CsRb2I2Br (I4/mmm, No. 139) by ML-r²SCAN+rVV10 shifted to the HSE06 gap -> onset of direct absorption at 1 per μm 5.0 eV
Cs2BiGaI6 (P21/c, No. 14) by ML-r²SCAN+rVV10 shifted to the HSE06 gap -> onset of direct absorption at 1 per μm 1.6 eV
C14H8Te2 (P21/c, No. 14) by ML-r²SCAN+rVV10 shifted to the HSE06 gap -> onset of direct absorption at 1 per μm 3.2 eV
LaNiO3 (P21/m, No. 11) by ML-r²SCAN+U shifted to the HSE06 gap -> onset of direct absorption at 1 per μm 2.1 eV
YSc(BO3)2 (Pmc21) by ML-r²SCAN shifted to the HSE06 gap -> onset of direct absorption at 1 per μm 6.6 eV
K2Np2(PO4)F7 (P21/c, No. 14) by ML-r²SCAN shifted to the HSE06 gap -> onset of direct absorption at 1 per μm 3.6 eV
Si5H8Cl2Te2 (Pnma) by ML-r²SCAN+rVV10 shifted to the HSE06 gap -> onset of direct absorption at 1 per μm 3.5 eV
GdSbOSe2 (C2, No. 5) by ML-r²SCAN+rVV10 shifted to the HSE06 gap -> onset of direct absorption at 1 per μm 1.5 eV
LaIn3Ge3O12 (C2, No. 5) by ML-r²SCAN shifted to the HSE06 gap -> onset of direct absorption at 1 per μm 4.3 eV
AuVO4 (C2/c, No. 15) by ML-r²SCAN shifted to the HSE06 gap -> onset of direct absorption at 1 per μm 3.4 eV
Ba12Hf2Mo7W3Se6O46 (Pmn21, No. 31) by ML-r²SCAN+U shifted to the HSE06 gap -> onset of direct absorption at 1 per μm 2.4 eV
Na2ScSn2Cl7 (Imm2, No. 44) by ML-r²SCAN+rVV10 shifted to the HSE06 gap -> onset of direct absorption at 1 per μm 3.0 eV